ML-r2SCAN shifted to the HSE06 gap + spin-orbit coupling gives Hg2CdSe2S (Cmc21) a double refraction for 589 nm light of 0.061.
ML-r2SCAN+rVV10 shifted to the HSE06 gap gives Mg4Te3S (Pmmm) a double refraction for 589 nm light of 0.0232.
ML-r2SCAN+U shifted to the HSE06 gap gives CdSi4O8 (Cm) a double refraction for 589 nm light of 0.049.
ML-r2SCAN shifted to the HSE06 gap predicts that RuAg2Cl6 (P-1, No. 2) has a double refraction for 589 nm light of 0.87.
ML-r2SCAN+rVV10 shifted to the HSE06 gap gives P8H20AlNO (P-1, No. 2) a double refraction for 589 nm light of 0.123.
ML-r2SCAN shifted to the HSE06 gap predicts that Mo2CdBaO8 (I-4m2, No. 119) has a double refraction for 589 nm light of 0.104.
ML-r2SCAN shifted to the HSE06 gap gives LaKGeO4 (P21/m, No. 11) a double refraction for 589 nm light of 0.051.
ML-r2SCAN+rVV10 shifted to the HSE06 gap gives CsTcHBr6 (P-1) a double refraction for 589 nm light of 0.26.
ML-r2SCAN shifted to the HSE06 gap gives Ti3SnO8 (P-1, No. 2) a double refraction for 589 nm light of 0.157.
ML-r2SCAN+U shifted to the HSE06 gap predicts that UCaCsBr6 (P-31c, No. 163) has a double refraction for 589 nm light of 0.0146.
ML-r2SCAN shifted to the HSE06 gap gives Sc2(CN2)3 (scandium carbodiimide) (C2/m, No. 12) a double refraction for 589 nm light of 1.16.
ML-r2SCAN shifted to the HSE06 gap gives Cu3AlF6 (Cmmm, No. 65) a double refraction for 589 nm light of 0.186.
ML-r2SCAN+rVV10 shifted to the HSE06 gap predicts that AlGaHgTe4 (I-4, No. 82) has a double refraction for 589 nm light of 0.066.
ML-r2SCAN+rVV10 shifted to the HSE06 gap predicts that NbKS6 (Cc, No. 9) has a double refraction for 589 nm light of 0.31.
ML-r2SCAN shifted to the HSE06 gap gives PtLi6Fr2O6 (R-3, No. 148) a double refraction for 589 nm light of 0.039.
ML-r2SCAN+rVV10 shifted to the HSE06 gap predicts that Rb4KCsAs2 (P63/mmc, No. 194) has a double refraction for 589 nm light of 0.32.
ML-r2SCAN+rVV10 shifted to the HSE06 gap gives NdLaRb2Se4 (R3m, No. 160) a double refraction for 589 nm light of 0.176.
ML-r2SCAN+U shifted to the HSE06 gap gives V5O10As2 (P-1, No. 2) a double refraction for 589 nm light of 0.61.
ML-r2SCAN+rVV10 shifted to the HSE06 gap gives CdRbSiAs2 (R3, No. 146) a double refraction for 589 nm light of 0.55.
ML-r2SCAN shifted to the HSE06 gap predicts that Cr3MgCa2O12 (I-4, No. 82) has a double refraction for 589 nm light of 0.065.
ML-r2SCAN+U shifted to the HSE06 gap predicts that V2FePbNa2O8 (P21/c, No. 14) has a double refraction for 589 nm light of 0.084.
ML-r2SCAN+rVV10 shifted to the HSE06 gap predicts that B12H12CaN2O8 (P21/c, No. 14) has a double refraction for 589 nm light of 0.069.
ML-r2SCAN shifted to the HSE06 gap gives Be2NiBaF8 (C2/m, No. 12) a double refraction for 589 nm light of 0.0125.
ML-r2SCAN shifted to the HSE06 gap predicts that RuMnP4 (P2/m, No. 10) has a double refraction for 589 nm light of 0.61.
ML-r2SCAN+U shifted to the HSE06 gap gives CrTlF6 (R-3m, No. 166) a double refraction for 589 nm light of 0.043.
ML-r2SCAN shifted to the HSE06 gap + spin-orbit coupling gives CsBiSO4I2 (P212121, No. 19) a double refraction for 589 nm light of 0.182.
ML-r2SCAN shifted to the HSE06 gap + spin-orbit coupling predicts that Tl3YIn2Se6 (C2/m) has a double refraction for 589 nm light of 0.230.
ML-r2SCAN shifted to the HSE06 gap + spin-orbit coupling predicts that Li4KI5 (Immm, No. 71) has a double refraction for 589 nm light of 0.0087.
ML-r2SCAN+U shifted to the HSE06 gap predicts that IrNi3Mg3O8 (Pmmn, No. 59) has a double refraction for 589 nm light of 0.60.
ML-r2SCAN shifted to the HSE06 gap + spin-orbit coupling gives UO2(SO4) (P21/c) a double refraction for 589 nm light of 0.070.
ML-r2SCAN shifted to the HSE06 gap gives Ta3GdLa20Cl6O36 (P2/m, No. 10) a double refraction for 589 nm light of 0.0240.
ML-r2SCAN shifted to the HSE06 gap gives Bi2AsSe2 (C2) a double refraction for 589 nm light of 0.74.